Surrogate-model predictions

Compound  Theory  Remark  Separation work [J/m2]
rhombohedral NaErS2(10-14) on a cubic TiCoSb(110) substrate  ML-estimated r2SCAN+rVV10  -  1.02
Fm-3m Au(111) on Fd-3m Si(100)  ML-estimated r2SCAN+rVV10  this method failed a lab check: work of separation  2.44
tetragonal Hf2Ge(211) on a zircon-type HfSiO4(101) substrate  ML-estimated r2SCAN+rVV10  this method failed a lab check: work of separation  1.74
tetragonal TiAl(110) on a fcc Co(100) substrate  ML-estimated r2SCAN+rVV10  -  4.49
TaN(10-11) (P-62m) on a stannite Ag2ZnSnS4(001) substrate  ML-estimated r2SCAN+rVV10  this method failed a lab check: work of separation  1.22
rhombohedral Bi(0001) on a MAX-phase Ti2AlN(0001) substrate  ML-estimated r2SCAN+rVV10  -  1.68
rhombohedral Bi4Te3(10-14) on a trigonal Li2ZrF6(10-10) substrate  ML-estimated r2SCAN+rVV10  -  0.23
cubic LaH2(111) on a cubic SrMg(110) substrate  ML-estimated r2SCAN+rVV10  -  1.01
cubic PtAl(100) on a cubic SrPd2(100) substrate  ML-estimated r2SCAN+rVV10  -  2.4
orthorhombic CoGe2(110) on a perovskite Ti3AlC(110) substrate  ML-estimated r2SCAN+rVV10  -  4.71
L12 ThRh3(110) on a cubic PdCu3(110) substrate  ML-estimated r2SCAN+rVV10  -  3.52
orthorhombic BaAg2(011) on a β′-NbRu(101) substrate  ML-estimated r2SCAN+rVV10  -  2.03
hexagonal SrPd5(0001) on a rhombohedral AgScO2(01-12) substrate  ML-estimated r2SCAN+rVV10  this method failed a lab check: work of separation  1.34
Pnma ZrGe(010) on P63/mmc Ta3AlC2(0001)  ML-estimated r2SCAN+rVV10  -  3.75
orthorhombic InPO4(011) on a cubic BaSe(100) substrate  ML-estimated r2SCAN+rVV10  -  0.86
tetragonal WSi2(001) on a cubic TiPtSn(110) substrate  ML-estimated r2SCAN+rVV10  this method failed a lab check: work of separation  2.97
Fm-3m Au(110) on P4/mmm FePt(001)  ML-estimated r2SCAN+rVV10  -  3.6
MAX-phase Ti2GaN(0001) on a rocksaline MgMoN2(0001) substrate  ML-estimated r2SCAN+rVV10  this method failed a lab check: work of separation  2.45
orthorhombic TiGe2(111) on a monoclinic HfO2(111) substrate  ML-estimated r2SCAN+rVV10  this method failed a lab check: work of separation  0.86
I4/mmm Y2BiO2(101) on P63/mmc InSe(0001)  ML-estimated r2SCAN+rVV10  this method failed a lab check: work of separation  0.56
TiSi2(001) (Fddd) on a trigonal MgI2(0001) substrate  ML-estimated r2SCAN+rVV10  this method failed a lab check: work of separation  0.34
cubic Mo3Ge(110) on a hexagonal Cr2AlC(10-10) substrate  ML-estimated r2SCAN+rVV10  -  3.45
tetragonal Ta2Se(001) on a hexagonal Zr(10-10) substrate  ML-estimated r2SCAN+rVV10  -  1.9
Pm-3m TmIn3(100) on P6/mmm TaB2(10-12)  ML-estimated r2SCAN+rVV10  -  3.14